ML-DFT (r2SCAN) gives TaRu (space group P4/nmm) a phonon free energy at 100 K of 21.7 meV atom⁻¹.

ML-DFT (r2SCAN) gives Ca2 F8 Mg1 Sn1 (space group P-1, #2) a phonon free energy at 100 K of 42.4 meV atom⁻¹.

ML-DFT (r2SCAN) gives As5 In1 O9 (space group Cmmm, #65) a phonon free energy at 100 K of 59.5 meV atom⁻¹.

ML-DFT (r2SCAN) gives Ca1 Na1 O4 V1 (space group Cmcm, #63) a phonon free energy at 100 K of 63.9 meV atom⁻¹.